Crystal, Space group, Method, Shear modulus [GPa]
CaNaO6TaTi, P2_1, ML-r2SCAN meta-GGA, 94
BiNbSc2, P4/mmm, ML-r2SCAN+rVV10, 41.3
Ca2Ta2SiGeRu4, I4/mmm, ML-r2SCAN meta-GGA, 63
CsLiPd2Zn12, P-3m1, ML-r2SCAN+rVV10, 17.4
CoPtSc2, Fm-3m, ML-r2SCAN meta-GGA, 64
AlCu4In3Se8, P1, ML-r2SCAN+rVV10, 24.7
La2Pd6Sb, Fm-3m, ML-r2SCAN meta-GGA, 19.0
Ba2CuNbO6, Fm-3m, ML-r2SCAN+U, 89
AgIn2Pt2, P4/mbm, ML-r2SCAN meta-GGA, 36.3
AgSbY2, P4/mmm, ML-r2SCAN meta-GGA, 31.6
C4Hf2TaY, P-62m, ML-r2SCAN meta-GGA, 171
CrTiTaO6, P-421m, ML-r2SCAN+U, 117